Estimates, from a fitted model

# ML-estimated elastic stiffness constant C11 [GPa]; ML-estimated volume per atom [Å³]; ML-estimated highest zone-center phonon frequency [cm⁻¹]; ML-estimated enthalpy of formation ΔH_f [eV/at.]
Ta0.1Zr0.9C | 484, 13.0, 581, -1.05
Pt0.25Rh0.75 | 395, 14.1, 225, -0.02
Er0.98Lu0.02 | 83, 31, 131, -0.09
cubic perovskite potassium calcium trifluoride | 113, 16.8, 374, -3.73
Ce3In16Nb3Zn3 | 128, 23, 203, -0.32
Cl7Rb3Sn | 18.7, 30, 311, -1.81
Br3CoCs | 27.8, 31, 222, -1.31
Al0.8Co6.32W0.704Ta0.176 | 275, 11.7, 326, -0.10
CoCuO3SSr2 | 169, 14.6, 610, -2.04
Ni0.87Pt0.13 | 267, 11.5, 286, -0.06
Co6.32Ga0.32Sn0.48W0.88 | 269, 11.9, 293, -0.03
AlN0.99O0.01 | 401, 10.4, 741, -1.66
Y0.8Sr0.2 | 45.7, 37, 141, 0.00
Ho2O7Pt2 | 362, 11.9, 686, -2.24
Ga0.8Y0.2F3 | 84, 12.8, 670, -3.25
Ag8Si | 135, 16.7, 210, 0.02
Ni0.45Au0.55 | 220, 14.2, 224, 0.03
ordered Cs1.5Li0.5O4Se | 41.9, 19.3, 921, -1.66
Mn2Si | 264, 11.9, 417, -0.33
Ge2.9Ga0.1N4 | 293, 12.3, 924, -0.21
Br2CSc2 | 152, 20, 591, -1.55
CuMg | 87, 15.5, 256, -0.10
Bi12CeTa4 | 118, 27, 175, -0.17
CsNiCl0.9Br2.1 | 32.7, 29, 286, -1.38
As0.1P0.9 | 142, 19.9, 490, -0.04
Nb0.97W0.03 | 250, 18.0, 222, -0.03
Y0.24Hf0.76O1.909 | 341, 12.0, 789, -3.88
GdSe2Si2 | 118, 23, 445, -1.06
Al3Ca5F19 | 148, 12.7, 642, -4.10
H4La2O | 123, 13.0, 1389, -1.40
Nb0.65F0.35 | 257, 15.1, 399, -1.27
rubidium silver bismuth chloride (Rb2AgBiCl6) | 43.1, 30, 276, -1.48